| compound | symmetry | method | result |
|---|---|---|---|
| Ba4Mo3O10 | I4/mmm | ML-r2SCAN+U | hole density of states mass 4.6 m_e |
| triclinic La3AlGa4B8As16 | P1, triclinic | ML-r2SCAN + spin-orbit coupling | valence spin splitting 0.43 meV |
| trigonal CoPdTeO6 | P-31c, trigonal | ML-r2SCAN+U and HSE06 | total infrared intensity 5777 km/mol |
| tetragonal Sr4Ta3CrMo6O23 | P42mc, tetragonal | ML-DFT (r2SCAN) | magnetic moment 0.001 μB/atom |
| hexagonal RbPbAs | P63mc, hexagonal | ML-r2SCAN+rVV10 | predicted least direct gap with spin-orbit coupling 0.32 eV |
| SrScPd2 | P4/mmm | ML-DFT (r2SCAN) | states at Fermi level with spin-orbit coupling 0.555 per eV per atom |
| tetragonal Mg4IrZn | I4/mcm, tetragonal | ML-DFT (r2SCAN) | states at Fermi level with spin-orbit coupling 0.398 per eV per atom |
| hexagonal AcSc14Te15 | P63/mcm, hexagonal | ML-r2SCAN+rVV10 | absorption of a small sphere in water (700 to 1350 nm) 14.9 μm²/μm³ |